Surrogate-model predictions.

a-SiO<sub>2</sub>/a-HfO<sub>2</sub> interface with C–Sn oxide interlayer (cation ratio 50:50) by ML-DFT (r2SCAN) (remark: a learned potential made the glass; this method failed a lab check; the HfO2 is largely crystalline) → ΔV<sub>th</sub> -0.235 V
a-SiO<sub>2</sub>/a-HfO<sub>2</sub> interface with Tc–Mg oxide interlayer (cation ratio 75:25) by ML-DFT (r2SCAN) (remark: a learned potential made the glass; this method failed a lab check; the HfO2 is largely crystalline) → ΔV<sub>th</sub> -0.256 V
a-SiO<sub>2</sub>/AcO_x/a-HfO<sub>2</sub> (3.6×10¹⁴ Ac atoms/cm² in the interlayer) by ML-DFT (r2SCAN) (remark: a learned potential made the glass; this method failed a lab check; the HfO2 is largely crystalline) → ΔV<sub>th</sub> -0.599 V
a-SiO<sub>2</sub>/a-HfO<sub>2</sub> interface with TlO_x interlayer by ML-DFT (r2SCAN) (remark: a learned potential made the glass; this method failed a lab check; the HfO2 is largely crystalline) → ΔV<sub>th</sub> -1.157 V
a-SiO<sub>2</sub>/a-HfO<sub>2</sub> interface with Ra–Ca oxide interlayer (cation ratio 75:25) by ML-DFT (r2SCAN) (remark: a learned potential made the glass; this method failed a lab check; the HfO2 is largely crystalline) → ΔV<sub>th</sub> -1.119 V
amorphous SiO2/HfO2 with an oxide layer of 75% Pr and 25% Ga by ML-DFT (r2SCAN) (remark: a learned potential made the glass; this method failed a lab check; the HfO2 is largely crystalline) → ΔV<sub>th</sub> -0.487 V
a-SiO<sub>2</sub>/a-HfO<sub>2</sub> interface with Ta–La oxide interlayer (cation ratio 75:25) by ML-DFT (r2SCAN) (remark: a learned potential made the glass; this method failed a lab check; the HfO2 is largely crystalline) → ΔV<sub>th</sub> -0.264 V
a-SiO<sub>2</sub>/a-HfO<sub>2</sub> interface with Sc–U oxide interlayer (cation ratio 75:25) by ML-DFT (r2SCAN) (remark: a learned potential made the glass; this method failed a lab check; the HfO2 is largely crystalline) → ΔV<sub>th</sub> -0.141 V
a-SiO<sub>2</sub>/a-HfO<sub>2</sub> interface with Rb–Ti oxide interlayer (cation ratio 50:50) by ML-DFT (r2SCAN) (remark: a learned potential made the glass; this method failed a lab check; the HfO2 is largely crystalline) → ΔV<sub>th</sub> -1.126 V
a-SiO<sub>2</sub>/a-HfO<sub>2</sub> interface with Gd–Dy oxide interlayer (cation ratio 50:50) by ML-DFT (r2SCAN) (remark: a learned potential made the glass; this method failed a lab check; the HfO2 is largely crystalline) → ΔV<sub>th</sub> -0.414 V
a-SiO<sub>2</sub>/a-HfO<sub>2</sub> interface with TaO_x interlayer by ML-DFT (r2SCAN) (remark: a learned potential made the glass; this method failed a lab check; the HfO2 is largely crystalline) → ΔV<sub>th</sub> -0.220 V
amorphous SiO<sub>2</sub>/HfO<sub>2</sub> gate stack with 10.9×10¹⁴ cations/cm² in its 50% Nb–50% Ta oxide dipole layer by ML-DFT (r2SCAN) (remark: a learned potential made the glass; this method failed a lab check; the HfO2 is largely crystalline) → ΔV<sub>th</sub> -0.224 V
amorphous SiO<sub>2</sub>/HfO<sub>2</sub> gate stack with 3.6×10¹⁴ cations/cm² in its 50% Nb–50% P oxide dipole layer by ML-DFT (r2SCAN) (remark: a learned potential made the glass; this method failed a lab check; the HfO2 is largely crystalline) → ΔV<sub>th</sub> -0.383 V
a-SiO<sub>2</sub>/a-HfO<sub>2</sub> interface with P–Yb oxide interlayer (cation ratio 50:50) by ML-DFT (r2SCAN) (remark: a learned potential made the glass; this method failed a lab check; the HfO2 is largely crystalline) → ΔV<sub>th</sub> -0.230 V
amorphous SiO<sub>2</sub>/HfO<sub>2</sub> gate stack with 3.6×10¹⁴ cations/cm² in its 50% Ag–50% W oxide dipole layer by ML-DFT (r2SCAN) (remark: a learned potential made the glass; this method failed a lab check; the HfO2 is largely crystalline) → ΔV<sub>th</sub> -0.679 V
a-SiO<sub>2</sub>/a-HfO<sub>2</sub> interface with Sn–V oxide interlayer (cation ratio 75:25) by ML-DFT (r2SCAN) (remark: a learned potential made the glass; this method failed a lab check; the HfO2 is largely crystalline) → ΔV<sub>th</sub> -0.080 V
a-SiO<sub>2</sub>/a-HfO<sub>2</sub> interface with Ag–La oxide interlayer (cation ratio 50:50) by ML-DFT (r2SCAN) (remark: a learned potential made the glass; this method failed a lab check; the HfO2 is largely crystalline) → ΔV<sub>th</sub> -0.872 V
a-SiO<sub>2</sub>/a-HfO<sub>2</sub> interface with Sr–Y oxide interlayer (cation ratio 50:50) by ML-DFT (r2SCAN) (remark: a learned potential made the glass; this method failed a lab check; the HfO2 is largely crystalline) → ΔV<sub>th</sub> -0.839 V
amorphous SiO2/HfO2 with an oxide layer of 75% Zr and 25% Hg by ML-DFT (r2SCAN) (remark: a learned potential made the glass; this method failed a lab check; the HfO2 is largely crystalline) → ΔV<sub>th</sub> -0.457 V
a-SiO<sub>2</sub>/a-HfO<sub>2</sub> interface with Bi–Te oxide interlayer (cation ratio 75:25) by ML-DFT (r2SCAN) (remark: a learned potential made the glass; this method failed a lab check; the HfO2 is largely crystalline) → ΔV<sub>th</sub> -0.699 V
amorphous SiO2/HfO2 with an oxide layer of 75% Be and 25% Sr by ML-DFT (r2SCAN) (remark: a learned potential made the glass; this method failed a lab check; the HfO2 is largely crystalline) → ΔV<sub>th</sub> -0.315 V
amorphous SiO2/HfO2 with an oxide layer of 50% Sm and 50% Ca by ML-DFT (r2SCAN) (remark: a learned potential made the glass; this method failed a lab check; the HfO2 is largely crystalline) → ΔV<sub>th</sub> -0.729 V
a-SiO<sub>2</sub>/a-HfO<sub>2</sub> interface with Tl–Sc oxide interlayer (cation ratio 75:25) by ML-DFT (r2SCAN) (remark: a learned potential made the glass; this method failed a lab check; the HfO2 is largely crystalline) → ΔV<sub>th</sub> -1.001 V
a-SiO<sub>2</sub>/a-HfO<sub>2</sub> interface with B–La oxide interlayer (cation ratio 50:50) by ML-DFT (r2SCAN) (remark: a learned potential made the glass; this method failed a lab check; the HfO2 is largely crystalline) → ΔV<sub>th</sub> -0.466 V